Surrogate-model predictions

Q: What does ML-r2SCAN+rVV10 give for β-TeO₃ (0001) covered by cubic FeNi₃ (110) (remark: this method failed a lab check: work of separation)?
A: The work of separation is 4.35 J/m².

Q: What does ML-r2SCAN+rVV10 give for P4/mmm TaRu(101) on Cmcm TaB(111)?
A: The work of separation is 5.21 J/m².

Q: What does ML-r2SCAN+rVV10 give for cubic potassium magnesium fluoride (100) covered by cubic NiMnSb (110) (remark: this method failed a lab check: work of separation)?
A: The work of separation is 0.55 J/m².

Q: What does ML-r2SCAN+rVV10 give for lithium (110) on an antifluorite-type sodium oxide (110) substrate (remark: this method failed a lab check: a work of adhesion's change between two substrates)?
A: The work of separation is 1.04 J/m².

Task: estimate the ML-r2SCAN+rVV10 result for tetragonal BaZrN₂ (001) covered by hexagonal beryllium oxide (101̄0).
Answer: work of separation 1.04 J/m²

Q: What does ML-r2SCAN+rVV10 give for cubic rubidium manganese fluoride (100) covered by tetragonal Cu₂CdSiTe₄ (001)?
A: The work of separation is 0.51 J/m².

Task: estimate the ML-r2SCAN+rVV10 result for orthorhombic cesium lead bromide (010) covered by tetragonal dinickel boride (101) (remark: this method failed a lab check: work of separation).
Answer: work of separation 1.17 J/m²

Task: estimate the ML-r2SCAN+rVV10 result for monoclinic strontium pyroborate (100) covered by cubic sodium chloride (110).
Answer: work of separation 0.45 J/m²